* intermetallic LaScAl$_{2}$ (P4/mmm): ML-r2SCAN meta-GGA atomisation energy per atom 4.19 eV per atom
* U$_{6}$Hf$_{9}$As$_{11}$P$_{6}$ (C2): ML-r2SCAN meta-GGA longitudinal sound velocity 4.37 km/s